These calculated values have been blurred a little, so none is exact

Formula  Symmetry  Case  Functional  Remark  Result
monoclinic IGZO  P2/m  F_O–Li_Zn, ordered alloy structure  approximate hybrid DFT (HSE06)  -  binding energy (positive = bound) for F_O[+] + Li_Zn[−] → (F_O-Li_Zn)[0] 0.77 eV
gallium nitride  -  H_i–N_i  approximate hybrid DFT (HSE06)  -  binding energy (positive = bound) for neutral defects 3.15 eV
bixbyite scandium oxide  -  diffusion of interstitial nickel, q = 0  approximate DFT (r2SCAN)  -  ΔE_m for 3D migration 1.33 eV
polar orthorhombic hafnium oxide  Pca21  F_O–Si_Hf  approximate hybrid DFT (HSE06)  -  binding energy (positive = bound) for Fermi level at the host's own trapped hole's level -0.13 eV
bixbyite indium oxide  -  diffusion of the Mg_In-Va_In complex, q = -4  approximate DFT (r2SCAN)  The guest and the vacancy have formal charges of one sign, so they may repel, and be kept together only by the definition  ΔE_m for 3D migration 2.84 eV
gallium phosphide  -  N_P–Va_P  approximate hybrid DFT (HSE06)  N_P–v_P can rearrange into a lower defect  (3+/+) thermodynamic transition level above the valence band edge 0.19 eV
rutile titanium dioxide  -  Al_Ti–Mg_Ti  approximate hybrid DFT (HSE06)  sensitive to the host's soft mode; the host may rearrange around Al_Ti–Mg_Ti(+1)  donor ionization energy (+/0) 3.22 eV
HfZrO4  Pc  Si on Hf's site next to a vacancy of Hf, an ordered alloy  approximate hybrid DFT (HSE06)  the host may rearrange around Si_Hf–v_Hf(0); the host may rearrange around Si_Hf–v_Hf(-1)  acceptor ionization energy (0/−) 1.73 eV
α-quartz SiO2  P3221  Al on Si's site next to Ga on Si's site  approximate hybrid DFT (HSE06)  -  binding energy (positive = bound) for Al_Si[−] + Ga_Si[0] → (Al_Si-Ga_Si)[−] 0.9 eV
α-Al2O3  R-3c  Cl on O's site next to a vacancy of Al  approximate hybrid DFT (HSE06)  Cl_O–v_Al can rearrange into a lower defect  (+/0) thermodynamic transition level above the valence band edge 1.89 eV
4H-silicon carbide  -  point defect Va_C  approximate hybrid DFT (HSE06)  -  acceptor ionization energy (0/−) 2.25 eV
2H-tungsten disulfide  -  C_S–Va_S  approximate hybrid DFT (HSE06)  -  acceptor ionization energy (0/−) 0.94 eV
zinc-blende SiGe  -  Va_Ge–O_i, ordered alloy structure  approximate hybrid DFT (HSE06)  the host may rearrange around v_Ge–O_i(-1); v_Ge–O_i can rearrange into a lower defect  acceptor ionization energy (0/−) 0.26 eV
silicon  -  As_Si–Sn_Si  approximate hybrid DFT (HSE06)  -  binding energy (positive = bound) for As_Si[+] + Sn_Si[0] → (As_Si-Sn_Si)[+] 0.2 eV
GeO2  P42/mnm  Zr migration by the interstitial mechanism, rutile, charge +4  approximate hybrid DFT (HSE06)  In r2SCAN a form with the displaced host atom further from the guest, or the host further rearranged, lies up to 0.6 eV below the lowest compact form  ΔE_m for 3D migration 2.42 eV
monoclinic gallium oxide  -  Al_Ga–Va_O  approximate hybrid DFT (HSE06)  Al_Ga–v_O(+2) has rearranged away from the named sites  binding energy (positive = bound) for Al_Ga[0] + Va_O[2+] → (Al_Ga-Va_O)[2+] -0.34 eV
rutile tin dioxide  -  diffusion of interstitial silicon, q = +4  approximate DFT (r2SCAN)  In r2SCAN a form with the displaced host atom further from the guest, or the host further rearranged, lies up to 0.2 eV below the lowest compact form  [0 0 1] migration barrier 0.19 eV
monoclinic zirconia  P21/c  point defect F_i  approximate hybrid DFT (HSE06)  F_i(+1) can rearrange into a lower defect; the host may rearrange around F_i(0); F_i can rearrange into a lower defect  (+/0) thermodynamic transition level above the valence band edge 0.66 eV
AlN  P63mc  K migration by the interstitial mechanism, wurtzite, charge +1  approximate DFT (r2SCAN)  r2SCAN's barrier changed by +0.34 eV from the smaller supercell to the larger, so it may not be converged in the cell's size  E_m in the (0 0 1) plane 1.45 eV
magnesium oxide  -  diffusion of the Cd_Mg-Va_Mg complex, q = -2  approximate DFT (r2SCAN)  -  ΔE_m for 3D migration 1.83 eV
fluorite calcium fluoride  -  Y_Ca–Va_Ca  approximate hybrid DFT (HSE06)  the host may rearrange around Y_Ca–v_Ca(+1)  (+/0) thermodynamic transition level above the valence band edge 1.26 eV
zinc oxide  -  Ag_Zn–Ga_Zn  approximate hybrid DFT (HSE06)  -  binding energy (positive = bound) for Ag_Zn[0] + Ga_Zn[+] → (Ag_Zn-Ga_Zn)[+] 0.15 eV
germanium  -  P_Ge–P_Ge  approximate hybrid DFT (HSE06)  -  binding energy (positive = bound) for neutral defects 0.31 eV
bromellite (beryllium oxide)  -  Va_Be–Va_O  approximate hybrid DFT (HSE06)  v_Be–v_O(-4) is lower with its parts further apart; v_Be–v_O(-4) may not be converged  (2−/4−) thermodynamic transition level above the valence band edge 9.43 eV
rhombohedral perovskite lanthanum aluminate  -  Ca_La–Va_Al  approximate hybrid DFT (HSE06)  the host may rearrange around Ca_La–v_Al(0); the host may rearrange around v_Al(+1)  binding energy (positive = bound) for Ca_La[−] + Va_Al[+] → (Ca_La-Va_Al)[0] 1.48 eV